Q: What does ML-r²SCAN give for Fe2Si3Ni15Sn (P-3m1)?
A: The ħω_p is 2.93 eV.